# Machine-learning estimates for possibly hypothetical materials (not simulated directly)

We ran ML-r2SCAN+rVV10 on bilayer Fe(OH)2 (remark: this method failed a lab check) and found that its work of separation is 0.59 J/m². When bilayer Ta2Pd3Se5 is calculated with ML-r2SCAN+rVV10 (remark: this method failed a lab check), the work of separation is 0.36 J/m². We ran ML-r2SCAN+rVV10 on bilayer SnAs2Se4 (remark: this method failed a lab check) and found that its work of separation is 0.33 J/m². When bilayer Sb2AsS2 is calculated with ML-r2SCAN+rVV10 (remark: this method failed a lab check), the work of separation is 0.39 J/m².